| formula | space group | method | remark | result |
|---|---|---|---|---|
| Ba2PtSi | F-43m | ML-r2SCAN, from the Fermi surface | - | average plasma frequency 2.2 eV |
| samarium(III) selenite (120) surface | P-1, triclinic | ML-r²SCAN | 4f levels left out | VBM depth below vacuum 6.6 eV |
| Au5Sn10Cu2In15 | I4/mmm, tetragonal | ML-r²SCAN | - | incompressibility 58 GPa |
| PtSi on 3C-SiC(001) | - | ML-r²SCAN | - | energy per unit interface area 1.1 J/m^2 |